# Approximate values from a learned model (not calculations)

At the ML-r2SCAN level, YSb₂Cu₃ (space group P4/mmm, tetragonal) shows a predicted Eg^SOC of 0.0 eV.
According to ML-r2SCAN, CaThB2N4 (space group R32) has a predicted Eg^SOC of 2.6 eV.